Values estimated by a neural network for real and hypothetical materials:

## W(110) on Ga2O3(11−20) (corundum structure)
ML-r2SCAN+rVV10 with HSE06 band edges results
Schottky barrier to the conduction band: 0.45 eV

## orthorhombic perovskite-type LaScO3 (100)–Pb (001) interface
ML-r2SCAN+rVV10 with HSE06 band edges results
Schottky barrier to the conduction band: 2.38 eV

## In(101) on Ca-ended CaTiO3(010) (orthorhombic perovskite structure)
ML-r2SCAN+rVV10 with HSE06 band edges results
Schottky barrier to the conduction band: 0.70 eV

## andalusite-type Al2SiO5 (101)–Ru (0001) interface
ML-r2SCAN+rVV10 with HSE06 band edges results
Schottky barrier to the conduction band: 2.93 eV